Surrogate-model predictions

ML-estimated HSE predicts that interstitial Li paired with a substitutional C impurity at the B site in h-boron nitride (P6<sub>3</sub>/mmc, No. 194) (remark: shallow levels aren't counted) has a trap level E<sub>t</sub> − E<sub>v</sub> (2+/+) of 2.16 eV.
ML-estimated HSE gives interstitial Co paired with a vacant Be site in wurtzite beryllium monoxide (P6<sub>3</sub>mc, No. 186) (remark: shallow levels aren't counted) a trap level E<sub>t</sub> − E<sub>v</sub> (-/3-) of 8.98 eV.
surrogate HSE gives Be on In's site next to C on P's site in zinc-blende InP (F-43m) (remark: shallow levels aren't counted) a trap level E<sub>t</sub> − E<sub>v</sub> (-/2-) of 0.27 eV.
ML-predicted HSE gives interstitial N next to interstitial Ni in monoclinic HfO2 (P21/c) (remark: shallow levels aren't counted) a trap level E<sub>t</sub> − E<sub>v</sub> (4+/3+) of 1.32 eV.
surrogate HSE gives a substitutional F impurity at the O site paired with a substitutional Ca impurity at the In site in bixbyite diindium trioxide (remark: shallow levels aren't counted) a trap level E<sub>t</sub> − E<sub>v</sub> (+/0) of 0.33 eV.
surrogate HSE predicts that a substitutional Ta impurity at the Ca site paired with a substitutional Ta impurity at the Ca site in fluorite calcium difluoride (remark: shallow levels aren't counted) has a trap level E<sub>t</sub> − E<sub>v</sub> (+/0) of 7.55 eV.
ML-HSE predicts that a substitutional vanadium impurity paired with a substitutional Ti impurity in diamond (carbon) (remark: shallow levels aren't counted) has a trap level E<sub>t</sub> − E<sub>v</sub> (0/-) of 3.96 eV.
estimated HSE predicts that interstitial Ni paired with interstitial Mn in wurtzite aluminium nitride (P6<sub>3</sub>mc, No. 186) (remark: shallow levels aren't counted) has a trap level E<sub>t</sub> − E<sub>v</sub> (4+/3+) of 0.3 eV.
estimated HSE gives interstitial Mn paired with a Zn-on-O antisite defect in zincite (zinc monoxide) (remark: shallow levels aren't counted) a trap level E<sub>t</sub> − E<sub>v</sub> (4+/3+) of 0.73 eV.
surrogate HSE predicts that interstitial Cu paired with a substitutional Ca impurity at the Zr site in monoclinic zirconium(IV) oxide (remark: shallow levels aren't counted) has a trap level E<sub>t</sub> − E<sub>v</sub> (0/-) of 2.88 eV.
surrogate HSE predicts that a substitutional Pt impurity paired with a substitutional Pd impurity in diamond cubic elemental silicon (remark: shallow levels aren't counted) has a trap level E<sub>t</sub> − E<sub>v</sub> (0/-) of 0.83 eV.
ML-HSE gives interstitial F paired with a substitutional Ni impurity at the Sn site in rutile tin(IV) oxide (remark: shallow levels aren't counted) a trap level E<sub>t</sub> − E<sub>v</sub> (0/-) of 1.13 eV.
ML-predicted HSE gives interstitial O paired with a substitutional Pt impurity at the Si site in β-carborundum (remark: shallow levels aren't counted) a trap level E<sub>t</sub> − E<sub>v</sub> (0/-) of 1.21 eV.
ML-estimated HSE gives a substitutional P impurity at the Zn site paired with a substitutional O impurity at the S site in zinc blende ZnS (remark: shallow levels aren't counted) a trap level E<sub>t</sub> − E<sub>v</sub> (0/-) of 2.31 eV.
surrogate HSE predicts that F on O's site next to In on La's site in rhombohedral LaAlO3 (R-3c) (remark: shallow levels aren't counted) has a trap level E<sub>t</sub> − E<sub>v</sub> (+/-) of 5.25 eV.
ML-estimated HSE gives interstitial vanadium (V, which isn't a vacancy) next to interstitial vanadium (V, which isn't a vacancy) in ceria (CeO2) (Fm-3m) (remark: shallow levels aren't counted) a trap level E<sub>t</sub> − E<sub>v</sub> (4+/2+) of 2.26 eV.
estimated HSE gives a substitutional Y impurity at the W site paired with a substitutional Ta impurity at the W site in tungstenite (tungsten(IV) sulfide) (P6<sub>3</sub>/mmc, No. 194) (remark: shallow levels aren't counted) a trap level E<sub>t</sub> − E<sub>v</sub> (2-/3-) of 1.17 eV.
estimated HSE predicts that interstitial Al paired with a substitutional Y impurity at the Al site in alpha-aluminum(III) oxide (R-3c, No. 167) (remark: shallow levels aren't counted) has a trap level E<sub>t</sub> − E<sub>v</sub> (+/-) of 7.47 eV.
estimated HSE gives Fe on Si's site next to Se on O's site in HfSiO4 (I41/amd) (remark: shallow levels aren't counted) a trap level E<sub>t</sub> − E<sub>v</sub> (2-/3-) of 7.04 eV.
ML-estimated HSE gives interstitial F paired with a substitutional N impurity at the O site in monoclinic ordered Hf<sub>0.5</sub>Zr<sub>0.5</sub>O<sub>2</sub> (Pc, No. 7) (an ordered alloy) (remark: shallow levels aren't counted) a trap level E<sub>t</sub> − E<sub>v</sub> (4+/3+) of 1.22 eV.
ML-estimated HSE gives Si on Ga's site next to a vacancy of Ga in InGaZnO4 (P2/m) (an ordered alloy) (remark: shallow levels aren't counted) a trap level E<sub>t</sub> − E<sub>v</sub> (+/2-) of 1.38 eV.
ML-predicted HSE predicts that Bi on Ge's site next to interstitial C in diamond-cubic Ge (Fd-3m) (remark: shallow levels aren't counted) has a trap level E<sub>t</sub> − E<sub>v</sub> (0/-) of 0.63 eV.
ML-HSE predicts that a substitutional Ta impurity at the Ti site paired with a substitutional Na impurity at the Ti site in anatase titanium(IV) oxide (I4<sub>1</sub>/amd, No. 141) (remark: shallow levels aren't counted) has a trap level E<sub>t</sub> − E<sub>v</sub> (0/2-) of 1.37 eV.
ML-estimated HSE predicts that a substitutional Sr impurity at the Si site paired with a substitutional Hf impurity at the Si site in alpha-quartz silicon(IV) oxide (P3<sub>2</sub>21, No. 154) (remark: shallow levels aren't counted) has a trap level E<sub>t</sub> − E<sub>v</sub> (-/2-) of 3.61 eV.